Estimates from a network trained on simulations for known or invented materials (not simulated directly)

* Fr2GeCl6 (space group Fm-3m): ML-r²SCAN+rVV10 (remark: without LO-TO splitting) highest optical phonon frequency at Γ 311 cm^-1
* Ba4Lu6Sn5S4O16 (space group Cc): ML-r2SCAN meta-GGA (remark: without LO-TO splitting) highest optical phonon frequency at Γ 730 cm^-1
* Ba2SrReO6 (space group R-3): ML-r2SCAN meta-GGA (remark: without LO-TO splitting) highest optical phonon frequency at Γ 789 cm^-1
* LaIn2SbAs (space group P-1): ML-r2SCAN meta-GGA (remark: without LO-TO splitting) highest optical phonon frequency at Γ 192 cm^-1
* silver perrhenate (space group P21/c): ML-PBE0 (remark: without LO-TO splitting) highest optical phonon frequency at Γ 1014 cm^-1
* Ba6ZrSe8 (space group Fm-3m): ML-r²SCAN+rVV10 (remark: without LO-TO splitting) highest optical phonon frequency at Γ 186 cm^-1
* Pb2MnCr2O6 (space group I4/mmm): ML-r²SCAN+U (remark: without LO-TO splitting) highest optical phonon frequency at Γ 647 cm^-1
* MgMn3Cd2O9 (space group I4/mmm): ML-r²SCAN+U (remark: without LO-TO splitting) highest optical phonon frequency at Γ 738 cm^-1
* C22H24S2 (space group P-1): ML-r²SCAN+rVV10 (remark: without LO-TO splitting) highest optical phonon frequency at Γ 3139 cm^-1
* GaReNi14Ge8 (space group Pc): ML-r2SCAN meta-GGA (remark: without LO-TO splitting) highest optical phonon frequency at Γ 317 cm^-1
* In2IrRuF12 (space group R-3): ML-r2SCAN meta-GGA (remark: without LO-TO splitting) highest optical phonon frequency at Γ 615 cm^-1
* Ca2YSbO6 (space group Pc): ML-r2SCAN meta-GGA (remark: without LO-TO splitting) highest optical phonon frequency at Γ 706 cm^-1
* NaScMnHfO6 (space group P21): ML-r²SCAN+U (remark: without LO-TO splitting) highest optical phonon frequency at Γ 779 cm^-1
* LaScGe2O7 (space group C2): ML-r2SCAN meta-GGA (remark: without LO-TO splitting) highest optical phonon frequency at Γ 849 cm^-1
* YVSe4 (space group P-1): ML-r²SCAN+rVV10 (remark: without LO-TO splitting) highest optical phonon frequency at Γ 374 cm^-1
* lanthanum tantalate (space group P2/c): ML-r²SCANh (remark: without LO-TO splitting) highest optical phonon frequency at Γ 815 cm^-1
* Hf3Ge (space group Pm-3n): ML-r2SCAN meta-GGA (remark: without LO-TO splitting) highest optical phonon frequency at Γ 173 cm^-1
* Sr3Y4O9 (space group P4/mmm): ML-r2SCAN meta-GGA (remark: without LO-TO splitting) highest optical phonon frequency at Γ 694 cm^-1
* AgRuF6 (space group P-31c): ML-r2SCAN meta-GGA (remark: without LO-TO splitting) highest optical phonon frequency at Γ 653 cm^-1
* YInTeS (space group R3m): ML-r²SCAN+rVV10 (remark: without LO-TO splitting) highest optical phonon frequency at Γ 247 cm^-1
* tristrontium tungstate (space group P21/c): ML-r²SCANh (remark: without LO-TO splitting) highest optical phonon frequency at Γ 804 cm^-1
* AcBi2O4Cl (space group P4/mmm): ML-r2SCAN meta-GGA (remark: without LO-TO splitting) highest optical phonon frequency at Γ 513 cm^-1
* Na2Li2PNO3 (space group P-1): ML-r2SCAN meta-GGA (remark: without LO-TO splitting) highest optical phonon frequency at Γ 1122 cm^-1
* ErO(NO3) (space group Aem2): ML-r2SCAN meta-GGA (remark: without LO-TO splitting) highest optical phonon frequency at Γ 1666 cm^-1